{"compound": "junction between In0.1875Al0.5625Ga0.25As0.875P0.125 and AlAs1−xPx (x = 0.625) on a (001) In0.3125Ga0.6875P substrate", "method": "ML-HSE06 + SOC", "remark": "this method failed a lab check", "VBM of the first layer relative to the second layer [eV]": 0.60}
{"compound": "junction between ZnO and InxAl1−xN (x = 0.125) on a (0001) GaN substrate", "method": "ML-HSE06 + SOC", "remark": "this method failed a lab check", "VBM of the first layer relative to the second layer [eV]": 0.52}
{"compound": "junction between ZnSe and ZnS1−xTex (x = 0.0625) on a (110) ZnSe substrate", "method": "ML-HSE06 + SOC", "remark": "this method failed a lab check", "VBM of the first layer relative to the second layer [eV]": 0.14}
{"compound": "In0.25Al0.75Sb/Zn0.5Mg0.5Te on AlSb(110)", "method": "ML-HSE06 + SOC", "remark": "this method failed a lab check", "VBM of the first layer relative to the second layer [eV]": 0.96}
{"compound": "junction between In0.1875Al0.125Ga0.6875As0.625P0.375 and Si1−xSnx (x = 0.09375) on a (001) Si0.875Ge0.125 substrate", "method": "ML-HSE06 + SOC", "remark": "this method failed a lab check", "VBM of the first layer relative to the second layer [eV]": -0.08}
{"compound": "junction between ZnxMg1−xTe (x = 0.4375) and HgxCd1−xTe (x = 0.125) on a (001) Hg0.4375Zn0.5625Te substrate", "method": "ML-HSE06 + SOC", "remark": "this method failed a lab check", "VBM of the first layer relative to the second layer [eV]": -0.57}
{"compound": "junction between AlAs1−xPx (x = 0.875) and AlxGa1−xP (x = 0.5625) on a (001) Al0.1875Ga0.8125P substrate", "method": "ML-HSE06 + SOC", "remark": "this method failed a lab check", "VBM of the first layer relative to the second layer [eV]": -0.14}
{"compound": "junction between InxGa1−xN (x = 0.3125) and GaN on a (10−10) Al0.25Ga0.75N substrate", "method": "ML-HSE06 + SOC", "remark": "this method failed a lab check", "VBM of the first layer relative to the second layer [eV]": 0.36}
{"compound": "junction between Si1−xGex (x = 0.03125) and ZnSe on a (001) Si0.3125Ge0.6875 substrate", "method": "ML-HSE06 + SOC", "remark": "this method failed a lab check", "VBM of the first layer relative to the second layer [eV]": 0.73}
{"compound": "junction between Si and In0.25Al0.5Ga0.25As0.9375Sb0.0625 on a (001) AlAs substrate", "method": "ML-HSE06 + SOC", "remark": "this method failed a lab check", "VBM of the first layer relative to the second layer [eV]": -0.06}
{"compound": "junction between MgS1−xSex (x = 0.6875) and GaAs1−xPx (x = 0.5625) on a (001) InP substrate", "method": "ML-HSE06 + SOC", "remark": "this method failed a lab check", "VBM of the first layer relative to the second layer [eV]": -1.88}
{"compound": "Si0.71875Ge0.28125/Si0.15625Ge0.84375 on Si0.03125Ge0.96875(001)", "method": "ML-HSE06 + SOC", "remark": "this method failed a lab check", "VBM of the first layer relative to the second layer [eV]": -0.29}
{"compound": "junction between GaAs1−xSbx (x = 0.25) and AlxGa1−xAs (x = 0.8125) on a (110) AlAs substrate", "method": "ML-HSE06 + SOC", "remark": "this method failed a lab check", "VBM of the first layer relative to the second layer [eV]": 0.88}
{"compound": "junction between In0.5Ga0.5As0.5P0.5 and In0.375Al0.625As0.4375P0.5625 on a (110) GaAs substrate", "method": "ML-HSE06 + SOC", "remark": "this method failed a lab check", "VBM of the first layer relative to the second layer [eV]": 0.42}
{"compound": "In0.5625Al0.4375As0.4375P0.5625/In0.875Ga0.125As0.8125Sb0.1875 on GaSb(001)", "method": "ML-HSE06 + SOC", "remark": "this method failed a lab check", "VBM of the first layer relative to the second layer [eV]": -0.36}
{"compound": "junction between HgO and InxGa1−xN (x = 0.125) on a (0001) GaN substrate", "method": "ML-HSE06 + SOC", "remark": "this method failed a lab check", "VBM of the first layer relative to the second layer [eV]": 0.37}
{"compound": "junction between In0.3125Al0.125Ga0.5625P0.6875Sb0.3125 and In0.0625Al0.3125Ga0.625As on a (001) GaAs substrate", "method": "ML-HSE06 + SOC", "remark": "this method failed a lab check", "VBM of the first layer relative to the second layer [eV]": 0.40}
{"compound": "junction between ZnO and AlxGa1−xN (x = 0.25) on a (10−10) GaN substrate", "method": "ML-HSE06 + SOC", "remark": "this method failed a lab check", "VBM of the first layer relative to the second layer [eV]": 0.22}
{"compound": "junction between In0.3125Ga0.6875As0.3125Sb0.6875 and In0.0625Al0.8125Ga0.125As0.4375P0.5625 on a (001) GaAs substrate", "method": "ML-HSE06 + SOC", "remark": "this method failed a lab check", "VBM of the first layer relative to the second layer [eV]": 1.63}
{"compound": "junction between InxGa1−xSb (x = 0.5) and In0.3125Ga0.6875As0.3125Sb0.6875 on a (001) Al0.875Ga0.125Sb substrate", "method": "ML-HSE06 + SOC", "remark": "this method failed a lab check", "VBM of the first layer relative to the second layer [eV]": 0.20}
{"compound": "junction between InxGa1−xP (x = 0.3125) and InxAl1−xP (x = 0.3125) on a (110) GaAs0.625P0.375 substrate", "method": "ML-HSE06 + SOC", "remark": "this method failed a lab check", "VBM of the first layer relative to the second layer [eV]": 0.34}
{"compound": "junction between AlxGa1−xN (x = 0.6875) and InxAl1−xN (x = 0.0625) on a (0001) GaN substrate", "method": "ML-HSE06 + SOC", "remark": "this method failed a lab check", "VBM of the first layer relative to the second layer [eV]": 0.14}
{"compound": "ZnS0.625Te0.375/Hg0.25Mg0.75S on GaAs(001)", "method": "ML-HSE06 + SOC", "remark": "this method failed a lab check", "VBM of the first layer relative to the second layer [eV]": 1.41}
{"compound": "junction between AlxGa1−xAs (x = 0.1875) and Al0.5Ga0.5As0.3125Sb0.6875 on a (001) In0.25Al0.75As substrate", "method": "ML-HSE06 + SOC", "remark": "this method failed a lab check", "VBM of the first layer relative to the second layer [eV]": -0.55}
{"compound": "junction between InxAl1−xAs (x = 0.75) and Al0.9375Ga0.0625As0.3125Sb0.6875 on a (001) InAs substrate", "method": "ML-HSE06 + SOC", "remark": "this method failed a lab check", "VBM of the first layer relative to the second layer [eV]": -0.18}
{"compound": "junction between In0.125Ga0.875As0.1875Sb0.8125 and InxAl1−xP (x = 0.5625) on a (001) GaP0.8125Sb0.1875 substrate", "method": "ML-HSE06 + SOC", "remark": "this method failed a lab check", "VBM of the first layer relative to the second layer [eV]": 1.73}
{"compound": "junction between AlxGa1−xP (x = 0.6875) and GaAs1−xPx (x = 0.375) on a (110) AlP substrate", "method": "ML-HSE06 + SOC", "remark": "this method failed a lab check", "VBM of the first layer relative to the second layer [eV]": -0.91}
{"compound": "junction between In0.625Ga0.375As0.5625Sb0.4375 and Al0.125Ga0.875As0.8125Sb0.1875 on a (001) GaSb substrate", "method": "ML-HSE06 + SOC", "remark": "this method failed a lab check", "VBM of the first layer relative to the second layer [eV]": -0.03}
{"compound": "junction between In0.1875Ga0.8125As0.3125Sb0.6875 and CdxMg1−xSe (x = 0.6875) on a (001) In0.81Al0.19As substrate", "method": "ML-HSE06 + SOC", "remark": "this method failed a lab check", "VBM of the first layer relative to the second layer [eV]": 1.61}
{"compound": "junction between AlxGa1−xAs (x = 0.125) and In0.75Ga0.25As0.3125P0.6875 on a (001) In0.125Al0.875As substrate", "method": "ML-HSE06 + SOC", "remark": "this method failed a lab check", "VBM of the first layer relative to the second layer [eV]": 0.16}
{"compound": "In0.4375Al0.5625As0.375Sb0.625/InP on In0.75Al0.25As(001)", "method": "ML-HSE06 + SOC", "remark": "this method failed a lab check", "VBM of the first layer relative to the second layer [eV]": 0.73}
{"compound": "junction between AlxGa1−xAs (x = 0.25) and In0.375Al0.625As0.9375P0.0625 on a (110) GaP substrate", "method": "ML-HSE06 + SOC", "remark": "this method failed a lab check", "VBM of the first layer relative to the second layer [eV]": 0.05}